ML-r2SCAN+rVV10 gives Bi₂Se₃(0001) grown on BP(110), fit 2 (remark: this method failed a lab check) an interface separation energy of 0.3 J/m^2.